About these data: all values are estimated by a machine-learned model of the named method and are neither calculated nor measured. Some random noise has been added.

For the F_Se substitutional defect directly beside an added Li atom on top of the layer in WSe2 monolayer, surrogate HSE06 gives the binding energy (neutral pair relative to its separate neutral parts, positive if bound) as 1.51 eV.
Q: What is the surrogate HSE06 E_bind for neutral pair from neutral constituents (energy cost of separating the pair) for a lanthanum substitutional adjacent to a hydrogen substitutional (La_C–H_C) in carbon (Fd-3m, cubic)? A: 7.80 eV.
In this work, the complex binding energy (sum of the two neutral formation energies minus that of the neutral pair) for an empty S lattice site adjacent to Mg occupying one W site in WS2 monolayer at the surrogate HSE06 level is about 1.2 eV.
The entry for the Ru_i-H_i associate in zinc-blende GaSb (F-43m, No. 216) records the surrogate HSE06 pairing energy for neutral defects (positive = bound) as 2.2 eV.
